Estimates, from a fitted model

AlH9Ni3's ML-estimated hardness is 1.98 GPa.

Co0.5Zn0.5Te1.77 (cobalt zinc telluride)'s ML-estimated compression modulus is 51 GPa.

Sn0.99Si0.01Au5's ML-estimated compression modulus is 130 GPa.

ErAl3S6's ML-estimated fundamental band gap is 2.7 electron volts.

GeBrO's ML-estimated compression modulus is 12 GPa.

Li0.88Ta3O0.72N3.28's ML-estimated Debye temperature θ_D is 330 K.

GdZn2EuSb3 (gadolinium zinc europium antimonide)'s ML-estimated ε_∞ is 15.

Rb6La4O9 (rubidium lanthanum oxide)'s ML-estimated ε_∞ is 3.7.

samarium trihydride (SmH3)'s ML-estimated energy of formation is -0.48 eV/atom.

intermetallic Ru0.83Pt0.17 (P63/mmc)'s ML-estimated in-plane lattice constant is 3.22 Å.

Ti0.7965Ta0.0885Cr0.112O0.0018's ML-estimated elastic stiffness constant C44 is 23 GPa.

Cd0.48Be0.52Te's ML-estimated thermal conductivity κ is 12.0 W/(m K).